| compound | symmetry | case | functional | remark | (+/0) charge transition level above the VBM [eV] |
|---|---|---|---|---|---|
| Cu6Zn3Sn3Se4S8 | Cm | nickel dopant on a copper site | ML-HSE06 hybrid DFT | further charges may be stable | 0.52 |
| BaZnAsF | P4/nmm | lanthanum dopant on a barium site | ML-HSE06 hybrid DFT | further charges may be stable | 1.06 |
| Li2Mg2(SO4)3 | Pbcn | iodine dopant on an oxygen site | ML-r2SCAN with HSE06 band edges | further charges may be stable | 3.74 |
| AlNbO4 | C2/m | N on O's site | ML-HSE06 hybrid DFT | further charges may be stable | 1.16 |
| SrGa2As2 | P2/m | Se on As's site | ML-r2SCAN with HSE06 band edges | further charges may be stable | 0.80 |
| elemental silicon | Cmcm | lithium interstitial | ML-r2SCAN with HSE06 band edges | further charges may be stable | 1.03 |
| Y2OS2 | P21/c | Cl on S's site | ML-HSE06 hybrid DFT | further charges may be stable | 3.52 |
| Hf3N4 | I-43d | V on Hf's site | ML-HSE06 hybrid DFT | further charges may be stable | 0.37 |
| calcium monouranate | P-1 | uranium-on-calcium antisite | ML-r2SCAN with HSE06 band edges | further charges may be stable | 3.44 |
| monocalcium gallate | Fd-3m | missing oxygen atom | ML-DD-RSH-CAM | further charges may be stable | 4.65 |
| InO | I4/mmm | C on O's site | ML-r2SCAN with HSE06 band edges | further charges may be stable | 0.73 |
| Na2CuN | P-3m1 | molybdenum dopant on a sodium site | ML-r2SCAN with HSE06 band edges | further charges may be stable | 1.05 |